Estimates, from a fitted model

For each compound: ML-estimated elastic constant C44 [GPa]; ML-estimated highest zone-center phonon frequency [cm⁻¹]; ML-estimated volume per atom [Å³]
Ge₁₁K₄O₂₄ | 43.2 977 13.11
CdIrS₃ | 34.4 383 18.78
Er₃O₁₄Ru₅Si | 68 820 11.21
BI₆Rb₃ | 4.49 480 43.8
Mo3In7 | 56 234 20.7
CaF₈FeK₃ | 21.9 526 15.52
MgNb | 57 290 19.41
Sr₀.₂Ba₀.₈Na₂O₂ | 37.4 419 16.81